Rough figures, taken from calculations and perturbed at random.

The approximate r2SCAN+rVV10 prediction for the unrelaxed work of adhesion of 1L-MoSi2N4 contacted by NiTe2 is 0.1 J/m^2.
If approximate r2SCAN+rVV10 is used for 1L-Bi2Se3 contacted by Rh(100) (remark: the sheet didn't stay whole), the resulting unrelaxed work of adhesion is about 3.9 J/m^2.
The approximate r2SCAN result for the unrelaxed W_sep of crystalline Mo3AlN4 on top of a-HfO2, interfacial oxygen 7 nm⁻² (remark: a learned potential made the glass) is about 2.5 J/m^2.
The short answer is that the approximate r2SCAN+rVV10 unrelaxed work of adhesion for 1L-PdS2 contacted by TiN(100) is 1.6 J/m^2.
Question: For HfTa on top of a-HfO2 (remark: a learned potential made the glass), what is the unrelaxed W_sep in approximate r2SCAN? Answer: about 3.77 J/m^2.
In the approximate r2SCAN description of crystalline TiAlN2 on amorphous HfO2 with 4.5 O/nm² between them (remark: a learned potential made the glass), the unrelaxed W_sep is 5.27 J/m^2.
Density functional theory with approximate r2SCAN puts the unrelaxed W_sep for crystalline Ta3ZrC4 on amorphous HfO2 with 4.5 O/nm² between them (remark: a learned potential made the glass) at 2.9 J/m^2.
For reference, the approximate r2SCAN unrelaxed W_sep for crystalline W3TaN4 on top of a-HfO2, interfacial oxygen 4.5 nm⁻² (remark: a learned potential made the glass) is 3.63 J/m^2.
Approximate r2SCAN predicts the unrelaxed W_sep for crystalline CuZn on top of a-HfO2, interfacial oxygen 7 nm⁻² (remark: a learned potential made the glass) to be 4.49 J/m^2.
